A fitted model's guesses for possibly hypothetical materials (not first-principles results):

Calculations on monolayer HfS2 on TaC(100) with ML-r²SCAN+rVV10 yield an unrelaxed interfacial cleavage energy of 1.0 J/m2.

Calculations on CaPd2GaSi in P4/nmm with ML-r²SCAN yield a plasma frequency ω$_{p}$ of 5.2 eV.

Calculations on Li$_{2}$SrRuSi in P4/nmm with ML-r²SCAN yield a G-modulus of 18 GPa.

With ML-r²SCAN, we obtain for paired Ba-on-Sr and Sr-on-Ba antisites in Ba$_{3}$Sr$_{4}$O$_{7}$ in Immm (charge: 0) an E$_{f}$ (close antisite pair) of -0.2 eV.

With ML-r²SCAN+rVV10 with HSE06 band edges, we obtain for P3121 GaPO4(0001) on Fm-3m MgO(100) a valence band step from MgO to GaPO$_{4}$ of -1.4 eV.

Calculations on a Tl(10$\bar{1}$0) contact to 1L SnS with ML-r²SCAN+rVV10 yield an unrelaxed interfacial cleavage energy of 0.5 J/m2.

Calculations on a-As–Te–Se (24 at.% As, 38 at.% Te and 38 at.% Se) with ML-r²SCAN+rVV10 (remark: a learned potential made the glass) yield an energy of formation ΔE$_{f}$ of 0.1 eV/atom.

With ML-HSE06 + SOC, we obtain for the Ga$_{0.875}$In$_{0.125}$Sb–Al$_{0.25}$Ga$_{0.75}$As$_{0.625}$Sb$_{0.375}$ heterointerface, coherently strained to (001)-oriented InP (remark: this method failed a lab check) a valence band step from Al$_{0.25}$Ga$_{0.75}$As$_{0.625}$Sb$_{0.375}$ to In$_{0.125}$Ga$_{0.875}$Sb of 0.7 eV.

Calculations on NiAl(110) on V-ended V3Si(001) (A15 structure) with ML-r²SCAN+rVV10 (remark: this method failed a lab check) yield a separation work of 3.6 J/m2.

Calculations on Sc$_{2}$(SO$_{3}$)$_{2}$(SO$_{4}$) in P2$_{1}$/c with ML-HSE06, on the structure from r²SCANh yield a high-frequency dielectric constant (HSE06) of 2.8.

Calculations on amorphous hafnium titanium silicon tantalum oxide (Ti/(Hf+Ti+Si+Ta) = 0.12, Si/(Hf+Ti+Si+Ta) = 0.11, Ta/(Hf+Ti+Si+Ta) = 0.08) with ML-r²SCAN with HSE06's shift (remark: a learned potential made the glass; this method failed a lab check) yield an estimated Tauc band gap of 4.4 eV.

Calculations on a-In–N–H (31 at.% In, 45 at.% N and 24 at.% H, mass density 2.407 g cm⁻³) with ML-r²SCAN (remark: a learned potential made the glass) yield a total dielectric constant (electronic + ionic) of 15.

Calculations on amorphous Al87Co13 oxide with ML-r²SCAN+rVV10 (remark: a learned potential made the glass) yield a density of 3.4 g/cm3.

With ML-HSE, we obtain for amorphous Al44Sc35Si21 oxide (remark: a learned potential made the glass) an estimated band gap including tail states of 5.5 eV.

Calculations on NaTaOCl$_{4}$ in C2 with ML-r²SCAN+rVV10 yield a hole effective mass of 3.1 m0.

Calculations on the (100) surface of Sc5Pt3O in I4/mcm with ML-r²SCAN yield a work function Φ of 3.1 eV.

Calculations on the (01-1) surface of C10H10O2 in P-1 with ML-r²SCAN yield a surface energy of 0.1 J/m2.

With ML-r²SCAN, we obtain for the (10$\bar{1}$2) surface plane of Li$_{2}$BaS$_{2}$ in P$\bar{3}$m1 a surface energy of 0.4 J/m2.

With ML-HSE, we obtain for Ge on Mg's site in Cu2MgGeSe4 in Pmn21 (remark: further charges may be stable) an ε(+/0) − E$_{v}$ of 0.4 eV.

Calculations on Sc$_{3}$Sb$_{2}$PS$_{9}$ in R$\bar{3}$m with ML-r²SCAN yield a static dielectric constant ε$_{0}$ of 31.

Calculations on a HfTe$_{2}$ contact to 1L SnSe with ML-r²SCAN+rVV10 with HSE06 band edges (remark: this method failed a lab check) yield a Schottky barrier height for electrons of 1.4 eV.

With ML-r²SCAN+rVV10, we obtain for Ca(111) bonded to Ta-terminated TaN(0001) (tungsten carbide type) (remark: this method failed a lab check) a separation work of 2.5 J/m2.

Calculations on Th3ZrO8 in R-3m with ML-HSE yield a high-frequency dielectric constant of 4.3.

Calculations on the (101) surface of Li2Ga4Sn2Te11 in Pnma with ML-r²SCAN+rVV10 yield an ionization energy of 5.1 eV.